Estimated by a model fitted to DFT

surrogate r²SCAN+rVV10 predicts that P63/mmc Ti3Al(10-10) on Pm-3m LiTl(110) has a work per unit area to separate the interface into two free surfaces of 2.2 J/m2.